To the reader: each result here is what a machine-learned model estimates the named functional would give, not a calculation or measurement. Some random noise has been added.

For a complex of Bi at a site normally held by N and one Ru atom in an interstitial position at nearest-neighbour separation in BN (F-43m) (remark: all defects neutral), the pairwise binding energy expected from ML-estimated HSE06 is about 0.6 eV.
Next is substitutional S on the Sb site next to the F-on-Sb substitution in GaSb (F-43m), where ML-estimated HSE06 puts the neutral-pair binding energy at 0.9 eV.
Density functional theory with ML-estimated HSE06 puts the capture energy (drop in energy on adding one neutral interstitial to the neutral cluster) for the complex formed when an extra W atom between lattice sites joins a vacant site bordered by one In in substitutional positions in Si (Fd-3m) at 2.6 eV.
If ML-estimated HSE06 is used for a pair of adjacent defects in SiGe (F-43m) comprising a single Pt interstitial and an extra Li atom between lattice sites, the resulting binding energy (drop in energy from two distant neutral defects to one neutral pair) is about 1.06 eV.
Our ML-estimated r2SCAN estimate of the interface segregation energy (lowest-energy interface site minus semiconductor bulk site) for In on a host lattice site in the interfacial region of Cr (bcc)/SiGe(110) (remark: an idealized interface) is -1.1 eV.
For an interface holding 5.3 atoms/nm² of S between Au(001) and SiO2(110) (rutile structure) (remark: not checked against measurements), the relaxed separation work at the ML-estimated r2SCAN level of theory is 0.1 J/m2.
The value we adopt for the ML-estimated HSE06 pair dissociation energy (energy needed to split the neutral pair into isolated neutral defects) of the nearest-neighbour configuration of the Al_i defect and Cu on the Si sublattice in silicon is about 3.1 eV.
If you need the work of separation (relaxed, with the impurity staying on whichever surface gives the lower energy) for an overlayer of Mo(110) on SrO-ended SrTiO3(001) (cubic perovskite structure) with F at 13.2 atoms per nm² at the buried interface (remark: not checked against measurements), ML-estimated r2SCAN gives 0.8 J/m2.
Q: What is the ML-estimated HSE06 binding energy of the added interstitial for a dopant-vacancy complex of composition Zn2V in silicon after capturing the H_i defect (remark: all defects neutral)? A: about 2.5 eV.
We consider Cr at an interstitial site at the interface of Ge(110) with an overlayer of Ti (remark: an idealized interface), for which the ML-estimated r2SCAN segregation energy (final minus initial energy as the dopant leaves the semiconductor interior for the best interface site) is about -3.4 eV.
Here the impurity-modified work of separation for the W(110)/N-ended tungsten carbide-type TaN(10-12) interface with 2.3 atoms/nm² of H (remark: this method has passed no lab check, and failed one on pairs that react) is given by ML-estimated r2SCAN+rVV10 as 3.69 J/m2.
The ML-estimated r2SCAN functional places the segregation energy per atom (most stable interface position minus a position inside the semiconductor) for the Pd interstitial at the buried interface of Ni3B-covered Si(110) (remark: an idealized interface) at -1.6 eV.
Here the best-site segregation energy for one C atom in place of a host Ge atom at the junction of Pt2Ga3 and Ge(001) (remark: an idealized interface) is given by ML-estimated r2SCAN as -0.5 eV.
Within the ML-estimated HSE06 approximation, the defect-defect binding energy for the 1NN complex of Cd substituting for Si with a single Sc interstitial in Si (Fd-3m) (remark: all defects neutral) takes the value 2.1 eV.
Within the ML-estimated r2SCAN approximation, the segregation energy (negative when the best interface site is more stable than a site inside the semiconductor) for Zn at an interstitial site at the buried interface of Yb (fcc)-covered Si(001) (remark: an idealized interface) takes the value -2.80 eV.
The ML-estimated r2SCAN prediction for the relaxed work of separation of an interface holding 8.4 O atoms per square nanometre between W(110) and B-ended ScB2(11-21) (aluminium diboride structure) (remark: not checked against measurements) is about 1.7 J/m2.
